1. ZrNiAu2 in Pmmn: ML-r²SCAN formation energy -0.49 eV/atom
2. Zn0.9375Cd0.0625Se/ZnSe on GaAs(001): ML-HSE06 + spin-orbit coupling (remark: this method failed a lab check) barrier height for holes going from Zn₀.₉₃₇₅Cd₀.₀₆₂₅Se to ZnSe 0.01 eV